Estimates from a network trained on simulations for materials that may not exist:

Ba₂MgH₆ (P3̄m1, trigonal) by ML-HSE06 → predicted VBM–CBM gap 3.68 eV
ScWN3 (C2/c), (010) surface by ML-r2SCAN → surface formation energy 1.24 J/m2
PtS₂ (Pnnm, orthorhombic) by ML-r2SCAN (remark: without LO-TO splitting) → highest phonon wavenumber at q = 0 (without LO–TO splitting) 421 cm^-1
CaS (Pm-3m), (110) surface, from the bulk band edges by ML-r2SCAN → E_vac − E_VBM 4.26 eV
ZnO (F4̄3m, cubic), F_{O} by ML-HSE06 (remark: further charges may be stable) → (0/-) CTL above the VBM 2.87 eV
ScCu on 3C-SiC(110) by ML-r2SCAN with HSE06 band edges (remark: this method failed a lab check) → n-SBH 0.51 eV
Ta(110) on NbC(001) by ML-r2SCAN+rVV10 (remark: this method failed a lab check) → work of separation 3.88 J/m2
amorphous B42P35Hf23 oxide by ML-r2SCAN+rVV10 (remark: a learned potential made the glass) → Young's modulus E 57 GPa